Estimates for ideal, clean interfaces

* ScN(001)/K(110) interface: estimated r2SCAN+rVV10 (remark: this method failed its lab check) ideal work of separation (W_sep) 0.44 J/m^2
* TaTe4(100)/Ca3SnO(100) interface: estimated r2SCAN+rVV10 (remark: this method failed a lab check: work of separation) separation work 0.96 J/m^2
* I4/mcm CuAl2(211) on C2/m Pt3Si(11-1): estimated r2SCAN+rVV10 separation work 3.56 J/m^2
* Nb-terminated NbB2(0001)/Mo(110) interface: estimated r2SCAN+rVV10 (remark: this method has passed no lab check, and failed one on pairs that react) ideal work of separation (W_sep) 5.51 J/m^2
* AgAlSe2(101)/AlSb(100) interface: estimated r2SCAN+rVV10 separation work 0.97 J/m^2
* Fm-3m TiN(100) on F-43m LuNiSb(110): estimated r2SCAN+rVV10 (remark: this method failed a lab check: work of separation) separation work 1.47 J/m^2
* B-terminated TaB2(0001)/RuAl(110) interface: estimated r2SCAN+rVV10 (remark: this method has passed no lab check, and failed one on pairs that react) ideal work of separation (W_sep) 4.07 J/m^2
* ZrTe5(021)/ScSi(001) interface: estimated r2SCAN+rVV10 separation work 1.41 J/m^2
* Os(0001) on Si-ended RuSi(111) (caesium chloride structure): estimated r2SCAN+rVV10 (remark: this method has passed no lab check, and failed one on pairs that react) ideal work of separation (W_sep) 4.46 J/m^2
* NbSi2(11−21)/In(101) interface: estimated r2SCAN+rVV10 (remark: this method has passed no lab check, and failed one on pairs that react) ideal work of separation (W_sep) 1.88 J/m^2
* ThTe(110)/TiTe2(0001) interface: estimated r2SCAN+rVV10 separation work 1.07 J/m^2
* Cmcm BaPd(010) on I4/mcm W2B(101): estimated r2SCAN+rVV10 separation work 1.86 J/m^2